Surrogate-model predictions for possibly hypothetical materials (not simulated directly).

crystal & symmetry & case & theory & result \\
\hline
trigonal CaRhSbO$_6$ & P312 & - & ML-r²SCAN & effective mass of a hole (m*$_h$) 4 m₀ \\
tetragonal TiPd$_9$Pt$_2$ & P4/mmm & neutral V$_\text{Pt}$, Pt-rich regime & ML-r²SCAN & E$_{form}$ 1.2 eV \\
hexagonal scandium & P6$_3$/mmc & Nb at infinite dilution & ML-r²SCAN & E$_{sol}$ relative to the pure solute element 0.8 eV \\
trigonal Ti$_{12}$Au$_4$C$_3$N(0001) surface & P-3m1 & - & ML-GGA-PBEsol & workfunction 4.3 eV \\